Estimated by a model fitted to DFT

At the ML-predicted r2SCAN+rVV10 level, a tetragonal Gd2BiO2 (101)/tetragonal molybdenum disilicide (101) junction shows a W_sep of 1.71 J/m^2.
According to ML-predicted r2SCAN+rVV10, P63/mmc WS2(0001) on I4/mmm Sr2ZnN2(110) has a W_sep of 0.5 J/m^2.
At the ML-predicted r2SCAN+rVV10 level, an orthorhombic ruthenium diboride (001)/tetragonal titanium diantimonide (110) junction shows a W_sep of 2.99 J/m^2.
At the ML-predicted r2SCAN+rVV10 level, a hexagonal cobalt (10-10)/tetragonal niobium tetratelluride (111) junction shows a W_sep of 1.93 J/m^2.
According to ML-predicted r2SCAN+rVV10, a rhombohedral germanium telluride (11-20)/tetragonal barium orthoplumbate (110) junction has a W_sep of 1.01 J/m^2.
At the ML-predicted r2SCAN+rVV10 level, a hexagonal ZrNi3 (0001)/orthorhombic divanadium carbide (010) junction shows a W_sep of 4.54 J/m^2.
According to ML-predicted r2SCAN+rVV10, vanadium (110) bonded to molybdenum diboride (10−14) (remark: this method has passed no lab check, and failed one on pairs that react) has a W_sep of 5.14 J/m^2.
According to ML-predicted r2SCAN+rVV10, a cubic lanthanum tristannide (110)/tetragonal Ti5Se4 (110) junction has a W_sep of 0.92 J/m^2.
At the ML-predicted r2SCAN+rVV10 level, an orthorhombic Hf3AlN (021)/tetragonal Ba2Nb5O9 (001) junction shows a W_sep of 2.37 J/m^2.
At the ML-predicted r2SCAN+rVV10 level, a tetragonal zirconia (001)/rhombohedral thallium bismuth sulfide (01-12) junction shows a W_sep of 0.62 J/m^2.
At the ML-predicted r2SCAN+rVV10 level, an orthorhombic cobalt monoboride (001)/orthorhombic SrCaSi (101) junction (remark: this method failed a lab check: work of separation) shows a W_sep of 2.65 J/m^2.
At the ML-predicted r2SCAN+rVV10 level, a tetragonal tantalum dioxide (100)/cubic Ti3AlC (100) junction shows a W_sep of 2.13 J/m^2.
According to ML-predicted r2SCAN+rVV10, Pb(111) on MoSi2(110) (molybdenum disilicide structure) (remark: this method has passed no lab check, and failed one on pairs that react) has a W_sep of 1.45 J/m^2.
At the ML-predicted r2SCAN+rVV10 level, a hexagonal yttrium diboride (11-20)/orthorhombic Ir3Si4 (100) junction shows a W_sep of 3.71 J/m^2.
According to ML-predicted r2SCAN+rVV10, a cubic vanadium (110)/orthorhombic calcium zirconate (100) junction (remark: this method failed a lab check: work of separation) has a W_sep of 2.56 J/m^2.
According to ML-predicted r2SCAN+rVV10, Ir(001) on N-ended MoN(11−20) (δ-MoN structure) (remark: this method has passed no lab check, and failed one on pairs that react) has a W_sep of 2.75 J/m^2.
According to ML-predicted r2SCAN+rVV10, a rhombohedral nickel subsulfide (01-12)/orthorhombic indium monosulfide (100) junction (remark: this method failed a lab check: work of separation) has a W_sep of 0.9 J/m^2.
According to ML-predicted r2SCAN+rVV10, Pm-3m FeRh(100) on Im-3 IrP3(100) (remark: this method failed a lab check: work of separation) has a W_sep of 4.15 J/m^2.
According to ML-predicted r2SCAN+rVV10, a cubic potassium telluride (111)/trigonal gallium phosphate (0001) junction has a W_sep of 1.25 J/m^2.
According to ML-predicted r2SCAN+rVV10, Fm-3m TiN(100) on Immm V3B4(110) has a W_sep of 3.81 J/m^2.
According to ML-predicted r2SCAN+rVV10, a monoclinic hafnium trisulfide (001)/monoclinic hafnium triselenide (10-1) junction has a W_sep of 0.32 J/m^2.
According to ML-predicted r2SCAN+rVV10, a cubic HfW2 (110)/orthorhombic Pd3B (001) junction has a W_sep of 4.8 J/m^2.
According to ML-predicted r2SCAN+rVV10, a cubic TbMg (100)/orthorhombic scandium(III) selenide (001) junction (remark: this method failed a lab check: work of separation) has a W_sep of 1.93 J/m^2.
According to ML-predicted r2SCAN+rVV10, a hexagonal molybdenum diselenide (0001)/rhombohedral MgB9N (0001) junction has a W_sep of 0.45 J/m^2.
According to ML-predicted r2SCAN+rVV10, an orthorhombic calcium metaniobate (100)/orthorhombic calcium stannate (001) junction has a W_sep of 1.21 J/m^2.
At the ML-predicted r2SCAN+rVV10 level, a hexagonal beryllium (0001)/monoclinic lutetium pyrosilicate (110) junction (remark: this method failed a lab check: work of separation) shows a W_sep of 0.85 J/m^2.
At the ML-predicted r2SCAN+rVV10 level, Pbcn W2C(111) on I4/mmm SrO2(001) (remark: this method failed a lab check: work of separation) shows a W_sep of 3.99 J/m^2.
At the ML-predicted r2SCAN+rVV10 level, a monoclinic indium disilicate (010)/cubic rubidium bromide (100) junction shows a W_sep of 0.8 J/m^2.
At the ML-predicted r2SCAN+rVV10 level, a cubic ZrRu (100)/monoclinic Hf2Te (001) junction shows a W_sep of 2.58 J/m^2.
According to ML-predicted r2SCAN+rVV10, a cubic palladium (110)/cubic indium arsenide (110) junction (remark: this method failed a lab check: work of separation) has a W_sep of 2.63 J/m^2.
At the ML-predicted r2SCAN+rVV10 level, a cubic NbRh3 (100)/cubic LuMg (100) junction shows a W_sep of 4.61 J/m^2.
At the ML-predicted r2SCAN+rVV10 level, a cubic PrPt2 (110)/orthorhombic zirconium monogermanide (110) junction shows a W_sep of 3.27 J/m^2.